Machine-learning estimates for known or invented materials

Compound, Space group, Method, Absorptance averaged over the solar spectrum in the opaque limit [%]
Hf3PdGa2, P4/mmm, ML-r2SCAN, 40.6
CuNi2Al5, I4/mmm, ML-r2SCAN, 36.5
G-phase Zr6Ni16Ge7, -, ML-r2SCAN, 42.6
ScTiPd2Ga4, Amm2, ML-r2SCAN, 44.3
Nb5Au2Ga, I4/mcm, ML-r2SCAN, 38.4
Ti8CuPd3, P4/mmm, ML-r2SCAN, 38.6
Cr2MnAuN, P-3m1, ML-r2SCAN, 48.7
LaCu4Au, F-43m, ML-r2SCAN, 42.0
Zr5Cu4Se4, I4/mcm, ML-r2SCAN, 49.9
AlRh2Ga4, R-3m, ML-r2SCAN, 32.5
SrTiIr2N2, P-4m2, ML-r2SCAN, 46.0
ScZr4Zn5Sn5, R3m, ML-r2SCAN, 48.5
WPt2Ag2, Fddd, ML-r2SCAN, 40.3
CuIn2Ga, Cmcm, ML-r2SCAN, 16.4
ScNiRhIn, R3m, ML-r2SCAN, 44.3
SrCo2As2, I4/mmm, ML-r2SCAN, 50.4